Rough figures, taken from calculations and perturbed at random

When a vacancy of N next to interstitial H in beta-Si3N4 (space group P63/m) is calculated with approximate HSE06 hybrid DFT (remark: the host may rearrange around v_N–H_i(0)), the E(2+/0) - E_VBM is 1.63 eV.
We ran approximate r2SCAN meta-GGA on B diffusing interstitially in orthorhombic disilicon dinitride oxide (triply positive) and found that its migration barrier height along [0 0 1] is 1.71 eV.